Estimates, from a fitted model

compound | ML-estimated thermal conductivity [W/(m K)]
Tm₀.₉₆Se₀.₁Te₀.₉: 8.2
CsMg₄P₃: 2.90
Ca4NdFe3O10: 3.70
ZrNiGe: 6.7
Mn0.6Ba2.4P (I-4): 0.70
Cu₀.₈₈Ag₀.₀₂₅K₀.₀₇₅InTe₂: 1.92
K₂SrP₃HO₁₀: 1.15
Ce₂Pd₂Y: 3.75
Ni(InO2)2: 7.1
MgAlF5: 7.4
cubic Os₄Ta₀.₇Mn₀.₃C₄.₇ (Fm3̄m, #225): 15.3
SnS0.1Se1.9: 3.72
C₀.₇₅N₀.₂₅: 36.4
TlYS₁.₆Se₀.₄: 1.14
CaCS₃: 1.62
BaBe2Sb2: 3.88
SnNiHg: 40.3
SmRh4Sb12: 3.11
K6O13SiSn7Zn: 1.31
Fe₃PbSe₃Br₅: 1.02
KTl₂Br₃: 0.400
PrSc₀.₉₃₁V₀.₀₁₉Sb: 3.63
TiCuS2: 1.38
orthorhombic Ba₃Mo₂N₆ (Imm2, #44): 3.49